Rough figures, taken from calculations and perturbed at random

According to approximate HSE06 hybrid DFT, the C–vacancy complex (C_O–V_O) in baddeleyite (zirconia) has a binding energy (positive if they attract) (between neutral defects) of 3.74 eV.

According to approximate HSE06 hybrid DFT, the Ge–N complex (Ge_Al–N_O) in α-alumina [R-3c, no. 167] has a binding energy (positive if they attract) (Ge_Al(+1) + N_O(+1) → Ge_Al–N_O(+2)) of -0.61 eV.

At the approximate HSE06 hybrid DFT level, the N–Sn complex (N_O–Sn_Hf) in monoclinic hafnium oxide shows a binding energy (positive if they attract) (N_O(-1) + Sn_Hf(0) → N_O–Sn_Hf(-1)) of 0.28 eV.

According to approximate HSE06 hybrid DFT, As on Ge's site next to Sb on Ge's site in diamond-cubic Ge [Fd-3m] has a binding energy (positive if they attract) (As_Ge(+1) + Sb_Ge(+1) + 2 e⁻ → As_Ge–Sb_Ge(0)) of 0.58 eV.

At the approximate HSE06 hybrid DFT level, C on N's site next to Zr on Al's site in wurtzite AlN [P63mc] shows a binding energy (positive if they attract) (C_N(-1) + Zr_Al(+1) → C_N–Zr_Al(0)) of 0.89 eV.

At the approximate HSE06 hybrid DFT level, the Al–As complex (Al_Ge–As_Ge) in rutile germanium dioxide shows a binding energy (positive if they attract) (Fermi level at mid-gap) of 0.54 eV.

At the approximate HSE06 hybrid DFT level, the divacancy (V_C–V_C) in cubic diamond (carbon) shows a binding energy (positive if they attract) (v_C(-1) + v_C(0) → v_C–v_C(-1)) of 3.73 eV.

According to approximate HSE06 hybrid DFT, the Sn–Sn complex (Sn_In–Sn_In) in bixbyite indium oxide has a binding energy (positive if they attract) (Fermi level at the host's own trapped hole's level) of -0.41 eV.